{"compound": "Mg2AsCl", "space_group": "Pmma", "method": "ML-r²SCAN+rVV10", "hole eff. mass [mₑ]": 0.73}
{"compound": "cesium beryllium hydride (Cs3BeH5)", "space_group": "I4/mcm", "method": "ML-DFT (r2SCAN)", "hole eff. mass [mₑ]": 0.87}
{"compound": "Sn4Se3S", "space_group": "P-1", "method": "ML-r²SCAN+rVV10", "hole eff. mass [mₑ]": 0.46}
{"compound": "calcium magnesium sulfide (Ca2MgS3)", "space_group": "Pnma", "method": "ML-r²SCAN+rVV10", "hole eff. mass [mₑ]": 1.12}
{"compound": "francium yttrium sulfide (FrYS2)", "space_group": "R-3m", "method": "ML-r²SCAN+rVV10", "hole eff. mass [mₑ]": 0.99}
{"compound": "Cs2Rb2MnCuO8", "space_group": "P1", "method": "ML-DFT (r2SCAN)", "hole eff. mass [mₑ]": 14.7}
{"compound": "HfTl2Bi2Se2S4", "space_group": "R3m", "method": "ML-r²SCAN+rVV10", "hole eff. mass [mₑ]": 0.52}
{"compound": "silver strontium thorium fluoride (Ag2SrThF8)", "space_group": "I-4", "method": "ML-DFT (r2SCAN)", "hole eff. mass [mₑ]": 16.9}
{"compound": "LiYAuAl", "space_group": "F-43m", "method": "ML-HSE06 with spin-orbit coupling where it matters, averaged at 300 K", "avg. mh* at the HSE06 level [mₑ]": 0.300}
{"compound": "calcium copper magnesium oxide (Ca3Cu2Mg2O4)", "space_group": "P-3m1", "method": "ML-DFT (r2SCAN)", "hole eff. mass [mₑ]": 1.51}
{"compound": "Na2Li3Ca2CuS6O8", "space_group": "C2/m", "method": "ML-DFT (r2SCAN)", "hole eff. mass [mₑ]": 3.8}
{"compound": "Ag3Ac3SiS8", "space_group": "R-3m", "method": "ML-r²SCAN+rVV10", "hole eff. mass [mₑ]": 0.87}
{"compound": "Na6MnCl8", "space_group": "Fm-3m", "method": "ML-r²SCAN+U+rVV10", "hole eff. mass [mₑ]": 5.6}
{"compound": "calcium gadolinium antimonide (Ca3GdSb3)", "space_group": "Cc", "method": "ML-r²SCAN+rVV10", "hole eff. mass [mₑ]": 0.34}
{"compound": "CoV2O6 (cobalt metavanadate)", "space_group": "P-1", "method": "ML-r²SCAN+U", "hole eff. mass [mₑ]": 5.4}
{"compound": "LaYSc2Ga2O12", "space_group": "Pm", "method": "ML-r²SCAN+U", "hole eff. mass [mₑ]": 2.78}
{"compound": "strontium palladium fluoride (SrPdF6)", "space_group": "R-3", "method": "ML-DFT (r2SCAN)", "hole eff. mass [mₑ]": 7.2}
{"compound": "C16F16Cl2Nb2O3", "space_group": "P-1", "method": "ML-r²SCAN+rVV10", "hole eff. mass [mₑ]": 12.3}
{"compound": "PKrNOF8", "space_group": "Cc", "method": "ML-DFT (r2SCAN)", "hole eff. mass [mₑ]": 30.0}
{"compound": "NiZn4InFeO8", "space_group": "R3m", "method": "ML-r²SCAN, averaged at 300 K, over all directions", "avg. mh* [mₑ]": 3.09}
{"compound": "FrCsIrBrClF4", "space_group": "C2/m", "method": "ML-DFT (r2SCAN)", "hole eff. mass [mₑ]": 8.8}
{"compound": "K2TiPu3O12", "space_group": "C2/m", "method": "ML-DFT (r2SCAN)", "hole eff. mass [mₑ]": 5.2}
{"compound": "cesium plutonium oxide (Cs2PuO4)", "space_group": "I4/mmm", "method": "ML-DFT (r2SCAN)", "hole eff. mass [mₑ]": 7.8}
{"compound": "PdP2O6F2", "space_group": "P-1", "method": "ML-r²SCAN+rVV10", "hole eff. mass [mₑ]": 5.1}